The (001) surface of ScZnIn2 (space group P4/mmm, tetragonal) was studied in ML-DFT-r2SCAN, where its vacuum work function equals 4.0 eV.